{"compound": "Y7RhPt4", "space_group": "Cm", "method": "ML-DFT (r2SCAN)", "SOC-corrected formation energy [eV atom⁻¹]": -1.05}